O vacancy in NdAgTi2O6 (Pmc21) was studied in ML-DD-RSH-CAM (remark: further charges may be stable; 4f levels left out), where its charge-state transition level (+1/0) referenced to the VBM equals 3.48 eV.
Within ML-r2SCAN+rVV10 with HSE06 band edges, interstitial Sb in KBaHgSb (P4/nmm) (remark: further charges may be stable) is found to have a charge-state transition level (+1/0) referenced to the VBM of 0.51 eV.
Within ML-HSE, Mg at the Cu position in rhombohedral CuInO2 (R-3m) (remark: further charges may be stable) is found to have a charge-state transition level (+1/0) referenced to the VBM of 1.63 eV.
Within ML-r2SCAN with HSE06 band edges, S on the C site in tetragonal Si3C2S2 (P4_2/nmc) (remark: further charges may be stable) is found to have a charge-state transition level (+1/0) referenced to the VBM of 1.08 eV.